Estimates, from a fitted model

For each compound: ML-estimated highest optical mode frequency [cm⁻¹]; ML-estimated thermal conductivity k [W/(m K)]; ML-estimated atomic volume [Å³ per atom]; ML-estimated fusion temperature [K]
NaLiSe, 341, 2.9, 20.3, 1218
NdRu4As12, 304, 3.2, 18.06, 1536
SrHo2WO7, 867, 1.2, 13.27, 2193
Ca0.8Cu0.2H2O2, 3659, 3.0, 9.31, 1006
YSiI, 453, 15, 27.2, 1311
BaO8V2Zr, 969, 2.7, 16.02, 1808
CuO2I (P21/c), 694, 2.7, 17.34, 883
MgZr2O5, 748, 6.1, 12.48, 2325